Values estimated by a neural network for real and hypothetical materials (not calculations)

[ML-r2SCAN] Mg2Ga2TeS4 (space group I4/mmm): intrinsic resistivity at 300 K = 48 μΩ·cm
[ML-r2SCAN+rVV10] Al27Te30S43 glass (at.%) (remark: a learned potential made the glass): mass density = 3.74 g/cm³
[ML-r2SCAN] SrPt2Al2 (space group P4/nmm): shear modulus μ = 27.3 GPa
[ML-r2SCAN] Sc in contact with 4H-SiC(0001): interfacial energy = -0.66 J/m2